- ScCoY₂C [P4/mmm, tetragonal]: ML-HSE06 hybrid DFT predicted band gap Eg 0.00 eV
- bismuth sulphide (Bi₂S₃) [Fddd, orthorhombic], point defect Sᵢ, under the most favorable growth conditions for the defect: ML-r2SCAN+rVV10 with HSE06 band edges (remark: further charges may be stable) defect formation energy with EF halfway between the VBM and CBM 0.80 eV
- crystalline Rh on amorphous ZrO2: ML-r2SCAN meta-GGA (remark: a learned potential made the glass) work of adhesion Wad for rigid separation 1.43 J/m2
- Sc4In2O9 [P-3c1], Sn on In's site, in the growth that favours it most: ML-r2SCAN with HSE06 band edges (remark: further charges may be stable) defect formation energy with EF halfway between the VBM and CBM -0.56 eV
- Pb(111)/cubic C(100): ML-r2SCAN+rVV10 with HSE06 band edges (remark: this method failed a lab check) electron barrier height 4.38 eV
- CdInPSe [R3m], Sm replacing In: ML-r2SCAN+rVV10 with HSE06 band edges (remark: further charges may be stable; 4f levels left out) trap level Et − Ev (0/−1) 1.93 eV
- CuMgAs₂O₇ [P-1, triclinic], (011) face: ML-r2SCAN+U+rVV10 surface energy σ 0.84 J/m2
- samarium tribromide (SmBr₃) [Cmcm, orthorhombic]: ML-HSE06 hybrid DFT optical dielectric constant 4.06